Machine-learning estimates, not calculations

{"formula": "polar orthorhombic HfO2", "sg": "Pca21", "case": "migration of the C interstitial, net charge 0", "xc": "surrogate r2SCAN", "migration barrier [eV]": 1.32}